compound; space group; functional; maximum longitudinal piezoelectric voltage coefficient g_33* [mV m/N]
ScNb3Ni3As4O22; P312, #149; ML-r²SCAN; 13
La3MnInS7; P63, #173; ML-r2SCAN and HSE06; 181
AlZrTaO6; P42nm; ML-r²SCAN; 8
ZrTa7Al4FeCo7Sb4; Pmc21, #26; ML-r2SCAN+rVV10 and r2SCAN; 11